Provenance: each value below was estimated by a machine-learned model emulating the named method, and none was calculated or measured. Some random noise has been added.

With the ML-predicted r²SCAN functional, the work of separation after relaxation for the Ir (111)/HfO<sub>2</sub> (110) (polar orthorhombic hafnia type) junction incorporating an amount of S equivalent to 0.82 ML (remark: not checked against measurements) works out to about 0.24 J m-2.
What does ML-predicted r²SCAN give for the relaxed separation energy per unit area of a layer of Al (001) on a substrate of rock salt-structured VN (001) with 1/2 ML of S sandwiched between them (remark: not checked against measurements)? about 0.8 J m-2.
What does ML-predicted r²SCAN give for the work of separation after relaxation of Sr-terminated orthorhombic perovskite-structured SrSnO<sub>3</sub> (010) covered first with S at a dose of 6.1e14 cm^-2 and then with Ru (0001) (remark: not checked against measurements)? 0.3 J m-2.
For reference, the ML-predicted r²SCAN relaxed separation work (lower of the values for leaving the impurity on the film or on the substrate) for the Co (0001)/wolframite-structured MgWO<sub>4</sub> (010) junction incorporating an amount of S equivalent to 0.15 ML (remark: not checked against measurements) is 0.1 J m-2.
Turning to Ag (001) in contact with Si-terminated A15-structured V<sub>3</sub>Si (111) across an interface containing B at 0.86 monolayer coverage (remark: not checked against measurements), the ML-predicted r²SCAN film-substrate work of separation (including relaxation, with the impurity remaining on the surface where it is more stable) amounts to 1.6 J m-2.
Property: relaxed adhesion energy (work per area to split the interface, minimized over which surface keeps the impurity); system: delafossite-structured PtCoO<sub>2</sub> (01-12) coated with Rh (001), with 0.42 ML of H at the boundary (remark: not checked against measurements); ML-predicted r²SCAN value: 1.88 J m-2.
The ML-predicted r²SCAN value of the relaxed work of separation (impurity left on the energetically preferred surface) for fluorite-structured CaF<sub>2</sub> (111) coated with Sn (100), with a sheet density of 3.5e14 S atoms per cm² at the boundary (remark: not checked against measurements) is 0.0 J m-2.
For the work of separation after relaxation of the Mo (110)/anti-anatase-structured Mo<sub>2</sub>N (001) stack with Ti at 1.8 atoms per nm² between the layers (remark: not checked against measurements), ML-predicted r²SCAN yields 3.48 J m-2.
We consider Sb (0001) on TiSi<sub>2</sub> (111) (C54 type) with B at a coverage of 1.29 ML between them (remark: not checked against measurements), for which the ML-predicted r²SCAN relaxed work of separation (impurity left on the energetically preferred surface) is 0.4 J m-2.
The ML-predicted r²SCAN relaxed work of separation (cost per unit area of detaching the film, with the impurity on the more favourable face) for the Co (0001)/sinoite-structured Si<sub>2</sub>N<sub>2</sub>O (110) junction incorporating Si at a coverage of 0.53 ML (remark: not checked against measurements) is about 1.88 J m-2.
ML-predicted r²SCAN+rVV10 predicts the relaxed film-substrate work of separation for an interface holding F impurities at 5.5e14 cm⁻² between Cu (111) and Ta-terminated ε-Fe2N-structured Ta<sub>2</sub>N (0001) (remark: this method has passed no lab check, and failed one on pairs that react) to be about 1.92 J m-2.
Going by ML-predicted r²SCAN+rVV10, the relaxed separation energy per unit area for Ir (111) on rock salt-structured TiN (110) with B at a coverage of 2/3 ML between them (remark: this method has passed no lab check, and failed one on pairs that react) should be 4.90 J m-2.
For Al<sub>3</sub>Sc (111) bonded to molybdenum disilicide-structured WSi<sub>2</sub> (001) with 4.9 atoms/nm² of B in between (remark: this method has passed no lab check, and failed one on pairs that react), the relaxed work of adhesion expected from ML-predicted r²SCAN+rVV10 is 2.7 J m-2.
Estimated work of separation (relaxed separated slabs minus the joined interface, per unit area, with the impurity on its preferred side) for the Sb (0001)/Zr-terminated aluminium diboride-structured ZrB<sub>2</sub> (0001) boundary decorated with 13.5 Cl atoms per square nanometre (remark: this method has passed no lab check, and failed one on pairs that react) (ML-predicted r²SCAN+rVV10): 0.67 J m-2.
Result for the Ag (001)/delafossite-structured PtCoO<sub>2</sub> (01-12) interface with 4.6 atoms of F per square nanometre (remark: this method has passed no lab check, and failed one on pairs that react), ML-predicted r²SCAN+rVV10 level, impurity-modified work of separation: 1.70 J m-2.
Property: film-substrate work of separation (including relaxation, with the impurity remaining on the surface where it is more stable); system: a film of Rh (111) on rutile-structured MgF<sub>2</sub> (101) with 12.8 atoms/nm² of Cl at the interface (remark: not checked against measurements); ML-predicted r²SCAN value: 0.11 J m-2.
This section concerns Cr (110) bonded to Zr-terminated 211 MAX-structured Zr<sub>2</sub>SnC (0001) with Cl at an areal density of 12.2 nm^-2 in between (remark: not checked against measurements), whose work of separation (relaxed, with the impurity staying on whichever surface gives the lower energy) in ML-predicted r²SCAN is 0.55 J m-2.
